Surrogate-model predictions for possibly hypothetical materials

* rhombohedral In$_{8}$Se$_{3}$ (#166): ML-r2SCAN+rVV10 formation energy -0.31 eV per atom
* (112)-oriented orthorhombic CoNdSb$_{3}$ surface (#57): ML-r2SCAN+rVV10 work function 4.22 eV
* Mo3Rh2ZnPd (Cmmm), (100) surface: ML-DFT (r2SCAN) surface energy 2.28 J/m²
* rhombohedral GaSbB$_{2}$O$_{6}$ (#148): ML-HSE06, on the structure from r2SCAN electronic permittivity in HSE06 4.01
* (10$\bar{1}$0)-oriented trigonal cadmium diphosphide surface (#164): ML-RPBE adsorption energy of N by RPBE 0.83 eV
* rhombohedral CuSiTe$_{3}$ (#148): ML-r2SCAN+rVV10 formation energy -0.01 eV per atom
* rhombohedral Th$_{7}$Sr$_{2}$O$_{16}$ (#148), O-site Cl: ML-r2SCAN with HSE06 band edges (remark: further charges may be stable) transition level above valence band (+1/0) 4.78 eV
* orthorhombic bismuth tetrathiophosphate (#73), Bi-site Sn, growth conditions most conducive to defect formation: ML-r2SCAN+rVV10 with HSE06 band edges (remark: further charges may be stable) formation energy with Fermi level in mid gap 0.52 eV
* a-SiO$_{2}$/a-HfO$_{2}$ (oxide layer: 50% Sm + 50% Sr): ML-DFT (r2SCAN) (remark: a learned potential made the glass; this method failed a lab check; the HfO2 is largely crystalline) threshold shift -0.892 V
* monoclinic Al$_{2}$O$_{3}$(100) grown on BaCu$_{2}$Se$_{2}$(001): ML-r2SCAN+rVV10 with HSE06 band edges valence offset (film less substrate) -3.29 eV
* amorphous Te57Ti43 oxide: ML-r2SCAN with HSE06's shift (remark: a learned potential made the glass; this method failed a lab check) estimated Tauc gap 3.59 eV
* cubic Al$_{28}$V (#217): ML-DFT (r2SCAN) plasma frequency 4.29 eV
* orthorhombic Zn$_{2}$Si (#62): ML-DFT (r2SCAN) resistivity at 300 K 22.5 μΩ cm
* YScO3/CaHf0.25Sn0.75O3 on Ba0.5Pb0.5Zr0.5Ge0.5O3(001): an ML model of a dielectric-dependent hybrid + spin-orbit coupling (remark: this method failed a lab check) hole barrier from the first layer into the second 0.82 eV
* NaCuNi2OsF12 (P-1): ML-hybrid DFT (HSE06) electronic permittivity 2.55
* GaAs0.9375P0.0625/InAs0.875Sb0.125 on In0.49Ga0.51As(001): ML-HSE06 + spin-orbit coupling (remark: this method failed a lab check) hole barrier from the first layer into the second -0.21 eV